Machine-learned estimates follow: all values approximate what the named method would give, and none is a calculation or measurement. Some random noise has been added.

Evaluating the interface segregation energy (lowest-energy interface site minus semiconductor bulk site) for the Te_Ge substitutional defect at the Ge(111) face beneath a layer of Gd3Si5 (remark: an idealized interface) with ML-r2SCAN gives -1.9 eV.
The relaxed work of separation (impurity left on the energetically preferred surface) that ML-r2SCAN assigns to Co(0001) deposited over an amount of boron equivalent to 0.13 ML on baddeleyite-structured ZrO2(001) (remark: not checked against measurements) is 2.05 J m⁻².
Within the ML-r2SCAN approximation, the bulk-to-interface transfer energy (dopant energy at the best interface site minus that in the semiconductor) for one nitrogen atom in place of a host Si atom at the Si(111) face beneath a layer of Fe3Si (remark: an idealized interface) takes the value -1.06 eV.
If you need the segregation energy (final minus initial energy as the dopant leaves the semiconductor interior for the best interface site) for tungsten at an interstitial site sitting between the VPt3 (relaxed from COD 2311011) film and the SiGe(001) surface (remark: an idealized interface), ML-r2SCAN gives -3.2 eV.
If ML-HSE06 is used for a F–W defect pair (F$_{Ge}$–W$_{i}$) in zinc-blende Si$_{0.5}$Ge$_{0.5}$ (alloy in an ordered configuration), the resulting binding energy of the complex (neutral defects, positive if bound) is about 2.3 eV.
If ML-r2SCAN is used for one tungsten atom in an interstitial position at the boundary between Ge(001) and a film of Yb3Ge5 (remark: an idealized interface), the resulting interface segregation energy is about -2.6 eV.
Within ML-HSE06, the complex binding energy (energy cost of separating the pair) for neutral pair from neutral constituents for interstitial Au next to interstitial B in HfO2 (Pca21) comes to 2.4 eV.
Using ML-HSE06, we find that the E_bind for neutral pair from neutral constituents (positive means attraction) for an Al–Be defect pair (Al_i–Be_B) in cubic boron arsenide (F-43m, #216) is 2.88 eV.
The ML-HSE06 value of the trap binding energy (last interstitial only, all species neutral, positive if trapped) for an interstitial sodium atom bound to the TeV cluster in diamond-cubic Ge is about 1.3 eV.
Evaluating the Eb for neutral defects (> 0 is attractive) for Cl on O's site next to interstitial Fe in tetragonal SrTiO3 (I4/mcm) with ML-HSE06 gives about 0.36 eV.
The interface segregation energy (referenced to the dopant inside the semiconductor, negative if the best interface site attracts it) for indium on the Ge sublattice where Hf5Ge3 (Mn5Si3 type) meets Ge(111) (remark: an idealized interface), according to ML-r2SCAN, is -0.5 eV.
For Cu(001) deposited over oxygen at a coverage of 1/3 ML on TiO2-terminated BaTiO3(001) (remark: this method failed a lab check: a work of adhesion's change between two substrates), ML-r2SCAN+rVV10 gives the impurity-modified work of separation as 1.1 J m⁻².
